Surrogate-model predictions

formula, functional, remark, result
Co(0001)–Mg-terminated MgB2(0001) interface, ML-predicted r2SCAN+rVV10, "this method has passed no lab check, and failed one on pairs that react", work of separation (WoS) 3.17 J/m^2
LaH2(111) on top of Ta2N(0001), ML-predicted r2SCAN+rVV10, -, work of interfacial separation 2.49 J/m^2
NbFeSb(110) on top of hexagonal CdS(11-20), ML-predicted r2SCAN+rVV10, -, work of interfacial separation 1.48 J/m^2
orthorhombic CsPbBr3(010) on top of KLuS2(10-14), ML-predicted r2SCAN+rVV10, -, work of interfacial separation 0.62 J/m^2
V3Ge(111) on top of PtTe(0001), ML-predicted r2SCAN+rVV10, -, work of interfacial separation 2.71 J/m^2
Fe3C(010) on top of NbGa3(101), ML-predicted r2SCAN+rVV10, -, work of interfacial separation 3.97 J/m^2
Pnnm CrB4(001) on Pm-3m ThTe(110), ML-predicted r2SCAN+rVV10, -, work of interfacial separation 2.69 J/m^2
W2C(111) on top of PdCoO2(01-15), ML-predicted r2SCAN+rVV10, -, work of interfacial separation 3.99 J/m^2
Na(110)–NaTaO3(010) interface, ML-predicted r2SCAN+rVV10, this method failed a lab check: a work of adhesion's change between two substrates, work of separation (WoS) 0.72 J/m^2
NiTe2(0001) on top of HfSi(001), ML-predicted r2SCAN+rVV10, -, work of interfacial separation 1.57 J/m^2
Cu3Ge(001) on top of NdSe(100), ML-predicted r2SCAN+rVV10, -, work of interfacial separation 1.61 J/m^2
ScAuSn(110) on top of BeO2H2(001), ML-predicted r2SCAN+rVV10, -, work of interfacial separation 0.83 J/m^2
CoSn(20-21) on top of Rh(110), ML-predicted r2SCAN+rVV10, -, work of interfacial separation 3.54 J/m^2
La(111) on Sr-ended SrZrO3(010) (orthorhombic perovskite structure), ML-predicted r2SCAN+rVV10, this method failed a lab check: a work of adhesion's change between two substrates, work of separation (WoS) 1.3 J/m^2
R-3m SrCN2(01-12) on F-43m AlP(110), ML-predicted r2SCAN+rVV10, -, work of interfacial separation 1.42 J/m^2
NiCl2(0001) on top of tetragonal HfO2(001), ML-predicted r2SCAN+rVV10, -, work of interfacial separation 0.26 J/m^2
TiH2(101) on top of TbNiSb(110), ML-predicted r2SCAN+rVV10, this method failed a lab check: work of separation, work of interfacial separation 1.81 J/m^2
ZrRh3(110) on top of ScAs(100), ML-predicted r2SCAN+rVV10, -, work of interfacial separation 2.95 J/m^2
InTaO4(110) on top of Cs2PtC2(10-10), ML-predicted r2SCAN+rVV10, -, work of interfacial separation 0.89 J/m^2
CaZrO3(001) on top of orthorhombic CsPbBr3(010), ML-predicted r2SCAN+rVV10, -, work of interfacial separation 0.71 J/m^2
C2/m MgV2O6(001) on P63/mmc WSe2(0001), ML-predicted r2SCAN+rVV10, -, work of interfacial separation 0.23 J/m^2
ZnGa2S4(100) on top of K3AuO(100), ML-predicted r2SCAN+rVV10, -, work of interfacial separation 1.06 J/m^2
Ag(111)–SrVO3(110) interface, ML-predicted r2SCAN+rVV10, "this method has passed no lab check, and failed one on pairs that react", work of separation (WoS) 0.78 J/m^2
Hf(0001) on top of HoTe(100), ML-predicted r2SCAN+rVV10, -, work of interfacial separation 1.99 J/m^2